# Output of a DFT surrogate for materials that may not exist (not simulated directly)

Compound, Space group, Theory, Result
cubic Zr3ScNi, "F-43m, No. 216", ML-r²SCAN, unscreened plasma frequency 2.10 eV
Y4CuGe, I422, ML-r²SCAN, Drude plasma frequency calculated with r2SCAN 2.11 eV
Zr2Mo3Si4, P21/c, ML-r²SCAN, unscreened plasma frequency 2.95 eV
monoclinic Sc3TaNbSi5, "C2/m, No. 12", ML-r²SCAN, unscreened plasma frequency 2.51 eV
tetragonal Ca3TbRu4Rh7, "I-42m, No. 121", ML-r²SCAN, unscreened plasma frequency 3.60 eV
cubic MgZr3Ga2CuNi4Pt, "F-43m, No. 216", ML-r²SCAN, unscreened plasma frequency 3.33 eV
Zr3Fe4Zn, R-3m, ML-r²SCAN, unscreened plasma frequency 3.21 eV
rhombohedral Sc4Ag3Th, "R-3m, No. 166", ML-r²SCAN, unscreened plasma frequency 3.37 eV
orthorhombic GdMgTcW, "Cmcm, No. 63", ML-r²SCAN, unscreened plasma frequency 3.30 eV
Sc8CoCu4Ru3, I4mm, ML-r²SCAN, unscreened plasma frequency 3.48 eV
monoclinic MgCu3Zn9, "C2/m, No. 12", ML-r²SCAN, unscreened plasma frequency 6.17 eV
trigonal Ca4La5Y6Ag5, "P-3m1, No. 164", ML-r²SCAN, unscreened plasma frequency 1.67 eV